Learned estimates of DFT results for known or invented materials (not simulated directly):

formula  space group  case  functional  remark  result
Hf3TaB4  Pm  neutral B vacancy, B-rich  ML-DFT (r2SCAN)  -  E_form 2.7 eV
Ba2ScAlS5  Cmc21  at 300 K  ML-r²SCAN+rVV10  -  κL (isotopically pure) 2.8 W/(m·K)
tetragonal CuGaSe2 (copper gallium diselenide)  I-42d, #122  Mg_i, growth conditions giving the lowest defect formation energy  ML-r²SCAN with HSE06 band edges  further charges may be stable  E_form (EF at midgap) 2.5 eV
NbPt2/CdSe(000-1) interface  -  -  ML-r²SCAN with HSE06 band edges  this method failed a lab check  electron injection barrier 0.3 eV
LiMnGaF6  P-31c  (10-10) surface, from the bulk band edges  ML-hybrid DFT (HSE06)  -  ionization potential (IP) 7.4 eV
amorphous Hf58Mg35Ti7 oxide  -  -  ML-r²SCAN+rVV10  a learned potential made the glass  density 7.4 g cm⁻³
orthorhombic VScSi(120)  Pnma, #62  -  an ML model of the study of adsorption in HSE06+D4 (starting from r²SCAN's structures)  -  Cl* adsorption energy ΔE_ads (hybrid DFT, HSE06+D4) -3.1 eV
interface of InAs1−xSbx (x = 0.0625) with In0.0625Ga0.9375As0.3125Sb0.6875, coherently strained to (001)-oriented GaSb  -  -  ML-HSE06 + spin-orbit coupling  this method failed a lab check  hole barrier from InAs0.9375Sb0.0625 into In0.0625Ga0.9375As0.3125Sb0.6875 -0.4 eV